# Estimates from a network trained on simulations for real and hypothetical materials

With ML-r²SCAN, we obtain for amorphous SiO2/HfO2 with an oxide layer of 75% Sc and 25% Gd (remark: a learned potential made the glass; this method failed a lab check; the HfO2 is largely crystalline) a Vth change of -0.21 V.
Calculations on a-SiO2/a-HfO2 (W oxide layer, 10.9×10¹⁴ cations cm⁻²) with ML-r²SCAN (remark: a learned potential made the glass; this method failed a lab check; the HfO2 is largely crystalline) yield a Vth change of -0.22 V.
Calculations on a-SiO2/(Na,Ta)Ox/a-HfO2 (Na:Ta = 50:50 in the interlayer) with ML-r²SCAN (remark: a learned potential made the glass; this method failed a lab check; the HfO2 is largely crystalline) yield a Vth change of -0.98 V.
With ML-r²SCAN, we obtain for amorphous SiO2/HfO2 with an oxide layer of 75% Li and 25% La (remark: a learned potential made the glass; this method failed a lab check; the HfO2 is largely crystalline) a Vth change of -0.84 V.
With ML-r²SCAN, we obtain for a-SiO2/(Al,Pr)Ox/a-HfO2 (Al:Pr = 75:25 in the interlayer) (remark: a learned potential made the glass; this method failed a lab check; the HfO2 is largely crystalline) a Vth change of -0.14 V.
Calculations on amorphous SiO2/HfO2 with an oxide layer of 75% Y and 25% Be with ML-r²SCAN (remark: a learned potential made the glass; this method failed a lab check; the HfO2 is largely crystalline) yield a Vth change of -0.30 V.
With ML-r²SCAN, we obtain for a-SiO2/(Te,Hg)Ox/a-HfO2 (Te:Hg = 50:50 in the interlayer) (remark: a learned potential made the glass; this method failed a lab check; the HfO2 is largely crystalline) a Vth change of -0.79 V.
With ML-r²SCAN, we obtain for amorphous SiO2/HfO2 with an oxide layer of 50% Sm and 50% V (remark: a learned potential made the glass; this method failed a lab check; the HfO2 is largely crystalline) a Vth change of -0.29 V.
With ML-r²SCAN, we obtain for a-SiO2/(Nb,Lu)Ox/a-HfO2 (Nb:Lu = 75:25 in the interlayer) (remark: a learned potential made the glass; this method failed a lab check; the HfO2 is largely crystalline) a Vth change of -0.10 V.
Calculations on a-SiO2/(Ba,Ho)Ox/a-HfO2 (Ba:Ho = 75:25 in the interlayer) with ML-r²SCAN (remark: a learned potential made the glass; this method failed a lab check; the HfO2 is largely crystalline) yield a Vth change of -1.15 V.
Calculations on a-SiO2/(Be,Ga)Ox/a-HfO2 (Be:Ga = 75:25 in the interlayer) with ML-r²SCAN (remark: a learned potential made the glass; this method failed a lab check; the HfO2 is largely crystalline) yield a Vth change of 0.14 V.
With ML-r²SCAN, we obtain for a-SiO2/(P,Y)Ox/a-HfO2 (P:Y = 50:50 in the interlayer) (remark: a learned potential made the glass; this method failed a lab check; the HfO2 is largely crystalline) a Vth change of -0.33 V.
Calculations on a-SiO2/(Al,Ra)Ox/a-HfO2 (Al:Ra = 50:50 in the interlayer) with ML-r²SCAN (remark: a learned potential made the glass; this method failed a lab check; the HfO2 is largely crystalline) yield a Vth change of -0.61 V.
With ML-r²SCAN, we obtain for a-SiO2/(Ti,Zr)Ox/a-HfO2 (Ti:Zr = 75:25 in the interlayer) (remark: a learned potential made the glass; this method failed a lab check; the HfO2 is largely crystalline) a Vth change of -0.07 V.
With ML-r²SCAN, we obtain for a-SiO2/(Ac,Ho)Ox/a-HfO2 (Ac:Ho = 50:50 in the interlayer) (remark: a learned potential made the glass; this method failed a lab check; the HfO2 is largely crystalline) a Vth change of -0.48 V.
With ML-r²SCAN, we obtain for a-SiO2/(Al,Tm)Ox/a-HfO2 (Al:Tm = 50:50 in the interlayer) (remark: a learned potential made the glass; this method failed a lab check; the HfO2 is largely crystalline) a Vth change of -0.09 V.
Calculations on a-SiO2/(Nb,Sn)Ox/a-HfO2 (Nb:Sn = 50:50 in the interlayer) with ML-r²SCAN (remark: a learned potential made the glass; this method failed a lab check; the HfO2 is largely crystalline) yield a Vth change of -0.16 V.
Calculations on a-SiO2/(Mg,Ta)Ox/a-HfO2 (Mg:Ta = 75:25 in the interlayer) with ML-r²SCAN (remark: a learned potential made the glass; this method failed a lab check; the HfO2 is largely crystalline) yield a Vth change of -0.26 V.
With ML-r²SCAN, we obtain for a-SiO2/(Ce,Pr)Ox/a-HfO2 (Ce:Pr = 50:50 in the interlayer) (remark: a learned potential made the glass; this method failed a lab check; the HfO2 is largely crystalline) a Vth change of -0.53 V.
Calculations on amorphous SiO2/HfO2 with an oxide layer of 75% Y and 25% In with ML-r²SCAN (remark: a learned potential made the glass; this method failed a lab check; the HfO2 is largely crystalline) yield a Vth change of -0.33 V.
With ML-r²SCAN, we obtain for a-SiO2/(Ag,Nd)Ox/a-HfO2 (Ag:Nd = 50:50 in the interlayer) (remark: a learned potential made the glass; this method failed a lab check; the HfO2 is largely crystalline) a Vth change of -0.85 V.
Calculations on a-SiO2/(Ca,P)Ox/a-HfO2 (Ca:P = 50:50 in the interlayer) with ML-r²SCAN (remark: a learned potential made the glass; this method failed a lab check; the HfO2 is largely crystalline) yield a Vth change of -0.56 V.
With ML-r²SCAN, we obtain for a-SiO2/(V,Tc)Ox/a-HfO2 (V:Tc = 75:25 in the interlayer) (remark: a learned potential made the glass; this method failed a lab check; the HfO2 is largely crystalline) a Vth change of -0.23 V.
With ML-r²SCAN, we obtain for a-SiO2/(Tb,Y)Ox/a-HfO2 (Tb:Y = 50:50 in the interlayer) (remark: a learned potential made the glass; this method failed a lab check; the HfO2 is largely crystalline) a Vth change of -0.41 V.